Approximate values from a learned model (not simulated directly)

At the ML-DFT (r2SCAN) level, Rb3Li2Sn9Rh7W (P3m1) shows an ωp of 2.82 eV.
According to ML-hybrid DFT (HSE06), the NaScMo2O8 (10-10) surface (P-3m1, No. 164) (from the bulk band edges) has an ionisation energy of 10.50 eV.